Estimates from a network trained on simulations for known or invented materials (not calculations).

compound, space group, functional, remark, result
amorphous (La₂O₃)₀.₆₅₃(PbO)₀.₃₄₇, -, ML-r2SCAN+rVV10, a learned potential made the glass, mass density 6.65 g/cm3
Ba2LuOsO6, Fm-3m, ML-DFT-r2SCAN, -, enthalpy of formation -2.78 eV/atom